Surrogate-model predictions

Formula	Symmetry	Case	Functional	Result
α-GaN	-	first-neighbour pair formed by one Hf atom in place of a host Ga atom and Cl on the N sublattice	ML-predicted HSE06	binding energy of the +1 complex 0.17 eV
4H-SiC	-	nearest-neighbor pair of a Sn_C substitution and C substituting for Si	ML-estimated HSE06	pair binding energy at total charge +1 2.18 eV
α-quartz SiO2	P3221	B occupying one Si site adjacent to one C atom in an interstitial position	ML-HSE06	neutral binding energy 4.5 eV
monoclinic HfO2	P21/c	Co_i-H_i complex	estimated HSE06	binding energy associated with Co_i(+2) + H_i(+1) → Co_i–H_i(+3) -0.35 eV
HfZrO4	Pc	complex of an Al atom occupying a Hf site and interstitial F, an ordered alloy	estimated HSE06	stabilization energy of the pair in Al_Hf(0) + F_i(0) → Al_Hf–F_i(0) 1.48 eV
β-Ga2O3	-	nearest-neighbor pair of Si in place of one O atom and As on the O site	surrogate HSE06	pair binding energy (As_O(+1) + Si_O(0) → As_O–Si_O(+1)) 2.33 eV
wurtzite AlN	-	Te on the N sublattice in the first coordination shell of substitutional Mg on the Al site	ML-predicted HSE06	charge-conserving binding energy for Mg_Al(0) + Te_N(+1) → Mg_Al–Te_N(+1) 1.63 eV